Estimated by a model fitted to DFT

Within ML-DFT-HSE06, the K_i–Pt_Si center in c-elemental silicon (remark: shallow levels aren't counted) is found to have a (+1/0) defect level above the top of the valence band of 0.53 eV.

The Mn_i–Na_Zn center in wurtzite zinc monoxide (P6_3mc, No. 186) was studied in ML-DFT-HSE06 (remark: shallow levels aren't counted), where its (+3/+2) defect level above the top of the valence band equals 0.59 eV.